Properties predicted by machine learning for materials that may not exist.

ML-r2SCAN+rVV10 with HSE06 band edges gives 1L-WSe$_{2}$ supported on 1T-TaSe$_{2}$ (remark: this method failed a lab check) an electron injection barrier of 1.43 eV.
ML-r2SCAN+rVV10 with HSE06 band edges gives 1L-WSe$_{2}$ supported on ZrC(100) (remark: this method failed a lab check) an electron injection barrier of 0.49 eV.
ML-r2SCAN+rVV10 with HSE06 band edges predicts that 1L-α-In$_{2}$Se$_{3}$ (octahedral In down) supported on Sn(100) (remark: this method failed a lab check) has an electron injection barrier of -0.46 eV.
ML-r2SCAN+rVV10 with HSE06 band edges gives 1L-InSe supported on PdTe$_{2}$ (remark: this method failed a lab check) an electron injection barrier of 0.66 eV.
ML-r2SCAN+rVV10 with HSE06 band edges predicts that monolayer HfSe2 on NiSi2(111) (remark: this method failed a lab check) has an electron injection barrier of 0.28 eV.
ML-r2SCAN+rVV10 with HSE06 band edges predicts that monolayer GaSe on Ti2CCl2 (remark: this method failed a lab check) has an electron injection barrier of 1.36 eV.
ML-r2SCAN+rVV10 with HSE06 band edges predicts that 1L-α-In$_{2}$Se$_{3}$ (octahedral In down) supported on Pb(111) (remark: this method failed a lab check) has an electron injection barrier of -0.53 eV.
ML-r2SCAN+rVV10 with HSE06 band edges gives monolayer WSe2 on Pt3Sn(111) (remark: this method failed a lab check) an electron injection barrier of 0.97 eV.
ML-r2SCAN+rVV10 with HSE06 band edges gives 1L-Sb$_{2}$Te$_{3}$ supported on NiSi$_{2}$(110) (remark: this method failed a lab check) an electron injection barrier of -0.12 eV.
ML-r2SCAN+rVV10 with HSE06 band edges predicts that 1L-Bi$_{2}$Te$_{3}$ supported on In(101) (remark: this method failed a lab check) has an electron injection barrier of -0.78 eV.
ML-r2SCAN+rVV10 with HSE06 band edges gives 1L-HfS$_{2}$ supported on NbC(100) (remark: this method failed a lab check) an electron injection barrier of 0.25 eV.
ML-r2SCAN+rVV10 with HSE06 band edges gives 1L-Bi$_{2}$Te$_{3}$ supported on Fe(100) (remark: this method failed a lab check) an electron injection barrier of -0.68 eV.